Properties predicted by machine learning for real and hypothetical materials:

ordered Ba2.4Sr3.6Sn2CS (#225) was studied in ML-r2SCAN+rVV10, where its wavelength of the dip in R(λ) equals 483 nm.